Rough figures, taken from calculations and perturbed at random

monoclinic HfO2, hafnium-site magnesium adjacent to an oxygen vacancy by approximate HSE06 → ε(0/-1) − E_v 4.39 eV
InGaAs2 (space group P-4m2), Al migration by the interstitial mechanism, ordered zinc-blende, charge +3 by approximate HSE06 → E_m in the (0 0 1) plane 1.18 eV
4H-SiC, carbon-site nitrogen adjacent to oxygen at an interstitial site by approximate HSE06 → pairing energy (positive means attraction) for N(C)[+1] + O(i)[0] ⇌ (N(C)–O(i))[+1] 0.19 eV
α-SnO (space group P4/nmm), tin-site yttrium adjacent to a tin vacancy by approximate HSE06 → pairing energy (positive means attraction) for Fermi level at the conduction band minimum 0.67 eV
alpha-Al2O3, aluminum-site carbon adjacent to aluminum-site yttrium by approximate HSE06 (remark: C_Al–Y_Al(-3) can rearrange into a lower defect; C_Al–Y_Al(-3) is lower with its parts further apart; C_Al–Y_Al(-3) has rearranged away from the named sites) → E_c − ε(-1/-3) 2.11 eV
wurtzite GaN (space group P63mc), C on Ga's site next to F on N's site by approximate HSE06 → pairing energy (positive means attraction) for neutral pair from neutral constituents 1.89 eV
indium gallium zinc oxide (InGaZnO4) (space group P2/m), gallium-on-zinc antisite defect adjacent to an indium vacancy, ordered mixed crystal by approximate HSE06 (remark: Ga_Zn–v_In can rearrange into a lower defect) → E_c − ε(-1/-2) 2.06 eV
rutile SnO2, tin-site niobium adjacent to tin-site zinc by approximate HSE06 → pairing energy (positive means attraction) for Nb(Sn)[+1] + Zn(Sn)[-1] ⇌ (Nb(Sn)–Zn(Sn))[0] 0.73 eV